Surrogate-model predictions for possibly hypothetical materials (not simulated directly).

ML-r2SCAN+rVV10, averaged at 300 K gives YWN3 (Pna21) a mean hole mass of 1.63 mₑ.

ML-r²SCAN gives potassium yttrium double sulfate (R-3) a hole mass of 9.6 m_e.

ML-r2SCAN+U gives BaF6SrTi (P4/nmm) a hole mass of 23.1 m_e.

ML-r2SCAN+rVV10 predicts that Br6CuMgRb2 (I4/mmm) has a hole mass of 1.41 m_e.